Calculated results with some random noise added

beta-Ga2O3 (C2/m), S on O's site next to Zr on Ga's site by approximate HSE06 → binding energy, neutral complex from neutral partners 0.03 eV